Surrogate-model predictions

estimated HSE06 predicts that an interstitial cobalt atom paired with a bromine atom occupying an oxygen lattice site in cubic indium sesquioxide (remark: shallow levels aren't counted) has a charge-state transition level (2+/3+) under the CBM of 1.06 eV. ML-HSE06 predicts that Si on Ti's site next to Sn on Sr's site in tetragonal SrTiO3 (space group I4/mcm) (remark: shallow levels aren't counted) has a charge-state transition level (0/2+) under the CBM of 0.73 eV. ML-HSE06 predicts that an interstitial sodium atom paired with a vacancy on the arsenic sublattice in ZB gallium(III) arsenide (remark: shallow levels aren't counted) has a charge-state transition level (0/2+) under the CBM of 0.84 eV. ML-predicted HSE06 predicts that an oxygen divacancy in monoclinic zirconium oxide (remark: shallow levels aren't counted) has a charge-state transition level (1−/0) under the CBM of 0.42 eV. ML-HSE06 predicts that Sr on Hf's site next to W on Hf's site in HfO2 (space group Pca21) (remark: shallow levels aren't counted) has a charge-state transition level (1−/0) under the CBM of 2.66 eV. ML-predicted HSE06 predicts that an interstitial copper atom paired with a beryllium atom occupying a germanium lattice site in alpha-quartz germanium oxide (space group P3_121) (remark: shallow levels aren't counted) has a charge-state transition level (0/1+) under the CBM of 3.83 eV. ML-estimated HSE06 predicts that a selenium atom occupying an oxygen lattice site paired with a phosphorus atom occupying an oxygen lattice site in sapphire (aluminium oxide) (remark: shallow levels aren't counted) has a charge-state transition level (4+/5+) under the CBM of 7.33 eV. ML-predicted HSE06 predicts that Sb on Cd's site next to a vacancy of Cd in zinc-blende CdTe (space group F-43m) (remark: shallow levels aren't counted) has a charge-state transition level (1−/1+) under the CBM of 1.16 eV. ML-estimated HSE06 predicts that Al on Si's site next to Be on Si's site in 3C-SiC (space group F-43m) (remark: shallow levels aren't counted) has a charge-state transition level (1−/0) under the CBM of 1.89 eV. estimated HSE06 gives an interstitial copper atom paired with an aluminum atom occupying a gallium lattice site in hexagonal gallium(III) nitride (remark: shallow levels aren't counted) a charge-state transition level (1+/2+) under the CBM of 2.62 eV. ML-estimated HSE06 gives a scandium atom occupying a hafnium lattice site paired with an antimony atom occupying a zirconium lattice site in hafnium zirconate (space group Pc) (an ordered alloy) (remark: shallow levels aren't counted) a charge-state transition level (2−/0) under the CBM of 1.52 eV. surrogate HSE06 predicts that a nitrogen atom occupying a selenium lattice site paired with a carbon atom occupying a selenium lattice site in zinc-blende ZnSe (space group F-43m) (remark: shallow levels aren't counted) has a charge-state transition level (2−/1−) under the CBM of 1.31 eV. estimated HSE06 gives a tellurium atom occupying a nitrogen lattice site paired with a hafnium atom occupying an aluminum lattice site in w-aluminium nitride (remark: shallow levels aren't counted) a charge-state transition level (1−/0) under the CBM of 0.22 eV. surrogate HSE06 gives Sc on Zn's site next to Sr on Zn's site in ZnTe (space group F-43m) (remark: shallow levels aren't counted) a charge-state transition level (1−/1+) under the CBM of 0.23 eV. ML-estimated HSE06 predicts that an iron atom occupying a copper lattice site paired with a chlorine atom occupying an oxygen lattice site in dicopper oxide (space group Pn-3m) (remark: shallow levels aren't counted) has a charge-state transition level (1−/0) under the CBM of 0.2 eV. ML-estimated HSE06 gives an oxygen-on-silicon antisite paired with a carbon atom occupying an oxygen lattice site in zircon (ZrSiO4) (remark: shallow levels aren't counted) a charge-state transition level (3−/2−) under the CBM of 0.69 eV. ML-estimated HSE06 gives a tin atom occupying a silicon lattice site paired with a beryllium atom occupying a silicon lattice site in alpha-quartz silicon dioxide (remark: shallow levels aren't counted) a charge-state transition level (2−/1−) under the CBM of 4.65 eV. estimated HSE06 predicts that a vacancy on the oxygen sublattice paired with a niobium atom occupying a zinc lattice site in zincite (zinc(II) oxide) (remark: shallow levels aren't counted) has a charge-state transition level (2+/3+) under the CBM of 1.06 eV. ML-predicted HSE06 predicts that a copper atom occupying a gallium lattice site paired with a carbon atom occupying an oxygen lattice site in beta-gallia (remark: shallow levels aren't counted) has a charge-state transition level (3+/4+) under the CBM of 2.35 eV. surrogate HSE06 gives an interstitial hydrogen atom paired with an interstitial chromium atom in diamond (carbon) (remark: shallow levels aren't counted) a charge-state transition level (0/1+) under the CBM of 1.85 eV. ML-HSE06 gives a nitrogen atom occupying an oxygen lattice site paired with a calcium atom occupying a tin lattice site in rutile stannic oxide (space group P4_2/mnm) (remark: shallow levels aren't counted) a charge-state transition level (2−/1+) under the CBM of 0.87 eV. ML-estimated HSE06 gives La on In's site next to interstitial Ga in InGaZnO4 (space group P2/m) (an ordered alloy) (remark: shallow levels aren't counted) a charge-state transition level (1+/3+) under the CBM of 0.36 eV. ML-HSE06 gives an interstitial sodium atom paired with a substitutional tellurium dopant in c-elemental silicon (remark: shallow levels aren't counted) a charge-state transition level (2+/3+) under the CBM of 0.91 eV.